A fitted model's guesses for possibly hypothetical materials

We ran ML-r2SCAN on the v_Cd^0 defect in Cd2TiGeAs4 (I-4) (in the cadmium-rich limit) and found that its unrelaxed formation energy is 2.81 eV.